Calculated results with some random noise added

formula; symmetry; system; functional; remark; result
monoclinic HfO2; P21/c; La on Hf's site next to interstitial Li; approximate HSE06; -; association energy for La_Hf (q = 0) + Li_i (q = +1) ⇌ (La_Hf-Li_i) (q = +1) (positive means attraction) 0.39 eV
monoclinic ZrO2; P2_1/c; oxygen–zirconium divacancy (Vac_O–Vac_Zr); approximate HSE06; "the host may rearrange around v_O–v_Zr(0); the host may rearrange around v_Zr(0); v_Zr can rearrange into a lower defect"; association energy for neutral defects (positive means attraction) 6.4 eV
wurtzite AlN; P6_3mc; complex of a gallium dopant on an aluminum site and a hafnium dopant on an aluminum site (Ga_Al–Hf_Al); approximate HSE06; -; association energy for Ga_Al (q = 0) + Hf_Al (q = -1) ⇌ (Ga_Al-Hf_Al) (q = -1) (positive means attraction) 0.62 eV
wurtzite GaN; P6_3mc; complex of a scandium dopant on a gallium site and a silicon dopant on a gallium site (Sc_Ga–Si_Ga); approximate HSE06; -; association energy for Sc_Ga (q = 0) + Si_Ga (q = +1) ⇌ (Sc_Ga-Si_Ga) (q = +1) (positive means attraction) 0.38 eV
4H-SiC; P63mc; As on Si's site next to a vacancy of C; approximate HSE06; -; association energy for As_Si (q = +1) + Vac_C (q = -1) ⇌ (As_Si-Vac_C) (q = 0) (positive means attraction) 2.23 eV
β-Ga2O3; C2/m; complex of a zirconium dopant on a gallium site and the hydrogen interstitial (Zr_Ga–H_i); approximate HSE06; -; association energy for Fermi energy at mid-gap (positive means attraction) -0.55 eV
α-Al2O3; -; complex of a magnesium dopant on an aluminum site and a silicon dopant on an aluminum site (Mg_Al–Si_Al); approximate HSE06; "some electrons of Mg_Al–Si_Al(-4) may be the host's own; some electrons of Si_Al(-3) may be the host's own"; association energy for Mg_Al (q = -1) + Si_Al (q = -3) ⇌ (Mg_Al-Si_Al) (q = -4) (positive means attraction) -0.92 eV
diamond cubic Si; Fd-3m; complex of gallium at a substitutional site and tellurium at a substitutional site (Ga_Si–Te_Si); approximate HSE06; -; association energy for Ga_Si (q = -1) + Te_Si (q = +2) ⇌ (Ga_Si-Te_Si) (q = +1) (positive means attraction) 1.34 eV